Estimated by a model fitted to DFT

ordered zinc-blende In₀.₅Ga₀.₅As, boron diffusing interstitially, q = -1
functional: ML-estimated r²SCAN
migration barrier: 0.99 eV

zinc-blende ZnS, palladium diffusing interstitially, q = 0
functional: ML-predicted HSE06
migration barrier: 0.6 eV

Ge, vacancy-mediated ruthenium diffusion on the germanium sublattice, q = -1
functional: ML-predicted r²SCAN
migration barrier: 1.23 eV

SiC (P63mc), Sn migration by the vacancy mechanism, 4H, on C's site, paired with a vacancy of C, charge -1
functional: ML-r²SCAN
migration barrier: 5.11 eV

rock-salt ZrN, vacancy-mediated hafnium diffusion on the zirconium sublattice
functional: ML-r²SCAN
migration barrier: 4.3 eV

tetragonal ZrO₂, tellurium diffusing interstitially, q = +6
functional: surrogate r²SCAN
migration barrier: 3.26 eV

CdTe, nitrogen diffusing interstitially, q = +1
functional: ML-predicted HSE06
migration barrier: 0.95 eV

TiO2 (I41/amd), Fe migration by the interstitial mechanism, anatase, charge +1
functional: ML-estimated HSE06
migration barrier: 0.83 eV

Sc2O3 (Ia-3), S migration by the vacancy mechanism, bixbyite, on O's site, paired with a vacancy of O, charge 0
functional: ML-r²SCAN
migration barrier: 2.9 eV

ordered ferroelectric Hf₀.₅Zr₀.₅O₂, manganese diffusing interstitially, q = 0
functional: estimated HSE06
migration barrier: 1.54 eV

orthorhombic NiSi, vacancy-mediated tungsten diffusion on the silicon sublattice
functional: ML-estimated r²SCAN
migration barrier: 1.81 eV

ZnTe, gallium diffusing interstitially, q = -1
functional: ML-predicted HSE06
migration barrier: 0.95 eV

AlN, antimony diffusing interstitially, q = +3
functional: ML-estimated r²SCAN
migration barrier: 2.02 eV

zinc-blende BN, lanthanum diffusing interstitially, q = +3
functional: ML-predicted r²SCAN
migration barrier: 2.88 eV

rhombohedral LiTaO₃, vacancy-mediated nitrogen diffusion on the oxygen sublattice, q = -1
functional: ML-estimated r²SCAN
migration barrier: 3.28 eV

orthorhombic Si₂N₂O, manganese diffusing interstitially, q = +3
functional: ML-r²SCAN
migration barrier: 0.56 eV